Estimated by a model fitted to DFT

crystal & method & remark & work of separation [J/m²] \\
\hline
LiNbO$_{2}$(0001) (P6$_{3}$/mmc) with an AgAlSe$_{2}$(103) (I$\bar{4}$2d) overlayer & ML-r2SCAN+rVV10 & - & 0.62 \\
Gd$_{2}$BiO$_{2}$(101) (I4/mmm) with an Au(100) (Fm$\bar{3}$m) overlayer & ML-r2SCAN+rVV10 & - & 1.37 \\
P21212 Pd7Se4(100) on R-3c Ti2O3(01-12) & ML-r2SCAN+rVV10 & - & 1.88 \\
SrBi$_{2}$Ta$_{2}$O$_{9}$(100) (Cmc2$_{1}$) with a Ge(100) (Fd$\bar{3}$m) overlayer & ML-r2SCAN+rVV10 & - & 1.3 \\
Pb(111) (Fm$\bar{3}$m) with a Mo$_{3}$Te$_{4}$(10$\bar{1}$1) (R$\bar{3}$) overlayer & ML-r2SCAN+rVV10 & - & 0.76 \\
MoSe$_{2}$(0001) (P6$_{3}$/mmc) with an YPO$_{4}$(100) (I4$_{1}$/amd) overlayer & ML-r2SCAN+rVV10 & - & 0.4 \\
Pnma Sb2S3(100) on Pm-3m PbTiO3(110) & ML-r2SCAN+rVV10 & - & 0.69 \\
Cr$_{3}$Si(100) (Pm$\bar{3}$n) with a HfSi(210) (Pnma) overlayer & ML-r2SCAN+rVV10 & - & 3.47 \\
P-421c Pd4S(100) on Pnma CaTiO3(010) & ML-r2SCAN+rVV10 & this method failed a lab check: work of separation & 1.45 \\
Ibam Ti6Ge5(110) on Pm-3m ThTe(110) & ML-r2SCAN+rVV10 & - & 1.99 \\
ZnGa$_{2}$O$_{4}$(110) (Fd$\bar{3}$m) with a V(110) (Im$\bar{3}$m) overlayer & ML-r2SCAN+rVV10 & this method failed a lab check: work of separation & 3.51 \\
Al(001)–GaPO$_{4}$(01$\bar{1}$2) interface & ML-r2SCAN+rVV10 & this method failed a lab check: a work of adhesion's change between two substrates & 1.17 \\
Ba$_{3}$As$_{14}$(011) (P2$_{1}$/c) with an IrO$_{2}$(101) (P4$_{2}$/mnm) overlayer & ML-r2SCAN+rVV10 & this method failed a lab check: work of separation & 0.76 \\
P3121 IrGe4(10-11) on Pa-3 PdAs2(100) & ML-r2SCAN+rVV10 & - & 1.61 \\
RhSi(111) (P2$_{1}$3) with a PtSe$_{2}$(0001) (P$\bar{3}$m1) overlayer & ML-r2SCAN+rVV10 & - & 1.76 \\
Cs(110) (Im$\bar{3}$m) with a Nb$_{3}$Si(100) (P4$_{2}$/n) overlayer & ML-r2SCAN+rVV10 & - & 0.79 \\
CrSi$_{2}$(10$\bar{1}$0) (P6$_{2}$22) with a Ru$_{5}$Si$_{3}$(010) (Pbam) overlayer & ML-r2SCAN+rVV10 & this method failed a lab check: work of separation & 4.94 \\
Cd(0001) (P6$_{3}$/mmc) with a Ti$_{3}$Al(20$\bar{2}$1) (P6$_{3}$/mmc) overlayer & ML-r2SCAN+rVV10 & - & 2.41 \\
BiOCl(001) (P4/nmm) with a LuMg(111) (Pm$\bar{3}$m) overlayer & ML-r2SCAN+rVV10 & this method failed a lab check: work of separation & 0.93 \\
Ge(111) (Fd$\bar{3}$m) with a Pa(110) (I4/mmm) overlayer & ML-r2SCAN+rVV10 & this method failed a lab check: work of separation & 2.56 \\
Pnma ZrGe(110) on I4/mcm Pt3Ge(112) & ML-r2SCAN+rVV10 & - & 3.75 \\
AlP(110) (F$\bar{4}$3m) with a NbPd$_{3}$(112) (I4/mmm) overlayer & ML-r2SCAN+rVV10 & this method failed a lab check: work of separation & 2.43 \\
Sb$_{2}$TeSe$_{2}$(0001) (R3m) with a SnSe(100) (Pnma) overlayer & ML-r2SCAN+rVV10 & - & 0.32 \\
Al(001)–Si$_{2}$N$_{2}$O(110) interface & ML-r2SCAN+rVV10 & this method failed its lab check & 1.58 \\